# Output of a DFT surrogate for real and hypothetical materials (not first-principles results)

We ran ML-r2SCAN on SnCd3S4 (P-43m, cubic) and found that its high-frequency dielectric constant ε_∞ (r2SCAN) is 6.7.

We ran ML-r²SCAN and r²SCAN+rVV10 on NaTi2N3 (Cmcm) and found that its ion-clamped dielectric constant is 8.